Estimates for ideal, clean interfaces

According to ML-r2SCAN+rVV10, rhombohedral RbTbSe₂(101̄4)/rhombohedral RbSmSe₂(101̄4) has a work of separation per unit area of 1.05 J m⁻².
At the ML-r2SCAN+rVV10 level, CaF₂(110) covered by La(001) (remark: this method failed a lab check: a work of adhesion's change between two substrates) shows an interface separation energy of 0.62 J m⁻².
At the ML-r2SCAN+rVV10 level, trigonal MgBe₂N₂(0001)/trigonal Ba₅Ta₄O₁₅(0001) shows a work of separation per unit area of 0.8 J m⁻².
At the ML-r2SCAN+rVV10 level, cubic SrPd₂(111)/tetragonal Nb₅Si₃(101) shows a work of separation per unit area of 2.62 J m⁻².
According to ML-r2SCAN+rVV10, Fm-3m PbS(110) on Pbcn Rh2S3(010) has a work of separation per unit area of 0.77 J m⁻².
According to ML-r2SCAN+rVV10, P63/mmc Ti(0001) on R-3m GaGeTe(0001) (remark: this method failed a lab check: work of separation) has a work of separation per unit area of 1.71 J m⁻².
At the ML-r2SCAN+rVV10 level, SrMoO₄(001) covered by Al₃Sc(111) (remark: this method failed a lab check: a work of adhesion's change between two substrates) shows an interface separation energy of 0.9 J m⁻².
According to ML-r2SCAN+rVV10, tetragonal BaTiO₃(110)/tetragonal Bi₂O₂Te(103) has a work of separation per unit area of 0.83 J m⁻².
According to ML-r2SCAN+rVV10, cubic ZrRh₃(110)/cubic NiSi₂(110) has a work of separation per unit area of 4.47 J m⁻².
According to ML-r2SCAN+rVV10, tetragonal Mo₃B₂(201)/cubic TmAu(110) has a work of separation per unit area of 3.3 J m⁻².
At the ML-r2SCAN+rVV10 level, hexagonal BN(0001)/cubic RuTe₂(111) shows a work of separation per unit area of 0.33 J m⁻².
According to ML-r2SCAN+rVV10, hexagonal NbB₂(101̄1)/orthorhombic LaYO₃(001) (remark: this method failed a lab check: work of separation) has a work of separation per unit area of 1.6 J m⁻².
At the ML-r2SCAN+rVV10 level, Fm-3m InTe(100) on Fm-3m SnTe(110) (remark: this method failed a lab check: work of separation) shows a work of separation per unit area of 0.53 J m⁻².
According to ML-r2SCAN+rVV10, Pm-3m VRh3(110) on P-6m2 NbN(10-10) has a work of separation per unit area of 3.28 J m⁻².
According to ML-r2SCAN+rVV10, orthorhombic TiSi(001)/cubic BP(111)B (remark: this method failed a lab check: work of separation) has a work of separation per unit area of 2.2 J m⁻².
At the ML-r2SCAN+rVV10 level, hexagonal AlTi₄N₃(0001)/orthorhombic ScSi(111) shows a work of separation per unit area of 3.53 J m⁻².
According to ML-r2SCAN+rVV10, tetragonal Zr₂Si(101)/hexagonal AlTi₄N₃(0001) has a work of separation per unit area of 3.72 J m⁻².
According to ML-r2SCAN+rVV10, cubic InP(100)/cubic GaAs(100) has a work of separation per unit area of 2.44 J m⁻².
According to ML-r2SCAN+rVV10, I4/mmm In(001) on I-42m Ag2BaGeS4(001) (remark: this method failed a lab check: work of separation) has a work of separation per unit area of 0.71 J m⁻².
According to ML-r2SCAN+rVV10, trigonal Co₂AlSi₂(0001)/W(111) (Im3̄m) has a work of separation per unit area of 4.43 J m⁻².
At the ML-r2SCAN+rVV10 level, cubic LaMg₃(111)/rhombohedral MgB₉N(0001) (remark: this method failed a lab check: work of separation) shows a work of separation per unit area of 2.52 J m⁻².
According to ML-r2SCAN+rVV10, Fm-3m HoTe(100) on Pnma NiGe(001) has a work of separation per unit area of 1.48 J m⁻².
At the ML-r2SCAN+rVV10 level, P-3m1 Ac2O3(0001) on P4mm BaTiO3(100) shows a work of separation per unit area of 1.69 J m⁻².
According to ML-r2SCAN+rVV10, rhombohedral KSmS₂(101̄4)/trigonal SrMg₂As₂(101̄1) has a work of separation per unit area of 0.65 J m⁻².
At the ML-r2SCAN+rVV10 level, trigonal Ba₃MgNb₂O₉(112̄0)/orthorhombic Sr₂SnS₄(100) shows a work of separation per unit area of 0.91 J m⁻².
According to ML-r2SCAN+rVV10, hexagonal YCo₅(101̄0)/tetragonal AgInTe₂(110) (remark: this method failed a lab check: work of separation) has a work of separation per unit area of 1.9 J m⁻².
According to ML-r2SCAN+rVV10, cubic LuIr₂(100)/tetragonal TaRu(110) has a work of separation per unit area of 4.93 J m⁻².
At the ML-r2SCAN+rVV10 level, hexagonal Tl(101̄0)/tetragonal WO₃(001) (remark: this method failed a lab check: work of separation) shows a work of separation per unit area of 0.73 J m⁻².
According to ML-r2SCAN+rVV10, tetragonal WSi₂(101)/tetragonal Dy₂O₂Te(101) (remark: this method failed a lab check: work of separation) has a work of separation per unit area of 1.24 J m⁻².
At the ML-r2SCAN+rVV10 level, cubic CdTe(110)/tetragonal AgInS₂(110) shows a work of separation per unit area of 0.43 J m⁻².
At the ML-r2SCAN+rVV10 level, cubic PdSb₂(111)/rhombohedral ZrCl₂(0001) (remark: this method failed a lab check: work of separation) shows a work of separation per unit area of 0.29 J m⁻².
At the ML-r2SCAN+rVV10 level, orthorhombic Pd₃S(111)/hexagonal MoP(101̄1) shows a work of separation per unit area of 3.2 J m⁻².